Neural-network predictions for known or invented materials (not calculations).

[ML-r²SCAN+rVV10] Lu₂O₃–HfO₂–Ta₂O₅ glass (36.8 mol% Lu₂O₃, 52.9 mol% HfO₂, 10.3 mol% Ta₂O₅) (remark: a learned potential made the glass): energy of formation from the elements = -3.66 eV per atom
[ML-r²SCAN] amorphous Fe45Co25B15W15 (remark: a learned potential made the glass): energy of formation from the elements = 0.13 eV per atom